# ML estimates for possibly hypothetical materials (not simulated directly)

formula; method; remark; unrelaxed work of separation [J/m²]
crystalline Ta3Zr gate on a-HfO2; ML-r2SCAN meta-GGA; a learned potential made the glass; 3.39